SnSe [Pnma, #62], lithium replacing tin, in the growth environment that most promotes this defect | ML-r2SCAN+rVV10 with HSE06 band edges (remark: further charges may be stable) | formation energy with Fermi level in mid gap 0.36 eV
SnCaSe3 [R-3, #148] | ML-r2SCAN+rVV10 (remark: without LO-TO splitting) | top optical phonon 250 cm-1
Al3YC3 [P63/mmc, #194] | ML-hybrid DFT (HSE06) | electronic permittivity 9.4
CuCa4P3 [P63/mmc, #194] | ML-r2SCAN+rVV10 | static permittivity 16.6
a-SiO2/a-HfO2 interface with Na–Sm oxide interlayer (cation ratio 50:50) | ML-DFT (r2SCAN) (remark: a learned potential made the glass; this method failed a lab check; the HfO2 is largely crystalline) | threshold shift -1.118 V
Fe(110) on Cu2O(111) (cuprite structure) | ML-r2SCAN+rVV10 (remark: this method failed a lab check) | work of separation 2.88 J/m²
Bi3Fe on amorphous ZrO2 | ML-DFT (r2SCAN) (remark: a learned potential made the glass; this method failed a lab check) | effective work function 4.36 eV
crystalline Ga/a-Al2O3 gate stack | ML-DFT (r2SCAN) (remark: a learned potential made the glass; this method failed a lab check) | effective work function 4.01 eV